Surrogate-model predictions

4H-SiC (P63mc), Te on Si's site next to a vacancy of Si / ML-predicted HSE06 (remark: shallow levels aren't counted) / thermodynamic -1/-2 level above the valence band: 2.36 eV
Si2N2O (Cmc21), complex of substitutional B on the Si sublattice and Cl replacing an O atom / ML-HSE06 (remark: shallow levels aren't counted) / charge transition level (0/-2) below the conduction band minimum: 0.91 eV
wurtzite GaN, phosphorus atom occupying a nitrogen site beside a molybdenum atom occupying a gallium site / ML-predicted HSE06 (remark: shallow levels aren't counted) / E_C − ε(+3/+2): 2.43 eV
wurtzite AlN (P63mc), Y_Al-Al_i pair / ML-estimated HSE06 / charge-conserving binding energy for Y_Al(0) + Al_i(+3) → Y_Al–Al_i(+3): 0.74 eV
diamond, S_C-Ni_i pair / ML-estimated HSE06 (remark: shallow levels aren't counted) / thermodynamic charge transition level (+2/+1) from the valence band: 1.15 eV
β-Si3N4, nearest-neighbour configuration of substitutional Na on the Si site and an extra Be atom between lattice sites / ML-predicted HSE06 / binding energy, neutral complex from neutral partners: 7.59 eV
α-Al2O3 (R-3c), Sn_Al-Li_i pair / ML-predicted HSE06 / binding energy for Sn_Al(-1) + Li_i(+1) → Sn_Al–Li_i(0): 0.88 eV
alpha-quartz SiO2 (P3221), Sr_Si-V_O pair / ML-estimated HSE06 / binding energy (positive if they attract) (Sr_Si(-1) + v_O(+2) → Sr_Si–v_O(+1)): 5.56 eV